Machine-learning estimates, not calculations

When Li on Ga's site next to Sr on Ga's site in wurtzite GaN [P63mc] is calculated with estimated HSE06 (remark: shallow levels aren't counted), the triple acceptor level (-3/-2) above Ev is 2.2 eV.